Estimates for ideal, clean interfaces

Task: estimate the estimated r2SCAN+rVV10 result for R-3m NaScO2(10-14) on P41212 SiO2(001).
Answer: W_sep 1.61 J/m²

Q: What does estimated r2SCAN+rVV10 give for a film of Ir₂P(100) on Ga₂Te₅(101) (remark: this method failed a lab check: work of separation)?
A: The W_sep is 3.03 J/m².

Task: estimate the estimated r2SCAN+rVV10 result for a film of In(001) on Hf₃Al₃C₅(0001).
Answer: W_sep 1.87 J/m²

Task: estimate the estimated r2SCAN+rVV10 result for a film of MoSi₂(001) on cubic CdS(100) (remark: this method failed a lab check: work of separation).
Answer: W_sep 1 J/m²